Machine-learning estimates, not calculations

Task: estimate the ML-estimated HSE06 result for the Lu–H complex (Lu_Si–H_i) in alpha-quartz silica in P3221.
Answer: binding energy ((Lu_Si–H_i)^• formed from Lu_Si^× + H_i^•, positive = bound) 1.23 eV

Task: estimate the estimated HSE06 result for the Ag–S complex (Ag_Ge–S_Ge) in alpha-germanium.
Answer: binding energy (neutral pair from neutral constituents, positive = bound) 2.09 eV

Task: estimate the ML-predicted HSE06 result for the Ca–Ni complex (Ca_Al–Ni_Al) in alpha-alumina in R-3c (remark: shallow levels aren't counted).
Answer: (2+/+) thermodynamic transition level above the valence band edge 0.34 eV

Q: What does ML-estimated HSE06 give for the C–Hf complex (C_Zr–Hf_Zr) in baddeleyite (zirconia)?
A: The binding energy (Fermi energy at mid-gap, positive = bound) is 0.09 eV.

Task: estimate the surrogate HSE06 result for the Ru–Se complex (Ru_C–Se_Si) in 4H-silicon carbide in P63mc (remark: shallow levels aren't counted).
Answer: (4+/2+) thermodynamic transition level above the valence band edge 0.58 eV

Task: estimate the ML-estimated HSE06 result for Si on Hf's site next to Sr on Hf's site in HfSiO4 in I41/amd (remark: shallow levels aren't counted).
Answer: (+/0) thermodynamic transition level above the valence band edge 0.56 eV

Task: estimate the ML-HSE06 result for interstitial Be next to interstitial N in wurtzite GaN in P63mc (remark: shallow levels aren't counted).
Answer: (2+/+) thermodynamic transition level above the valence band edge 0.95 eV

Q: What does ML-estimated HSE06 give for Cr in an interstitial position paired with vanadium in an interstitial position in zinc-blende indium phosphide in F-43m (remark: shallow levels aren't counted)?
A: The (+/0) thermodynamic transition level above the valence band edge is 1.24 eV.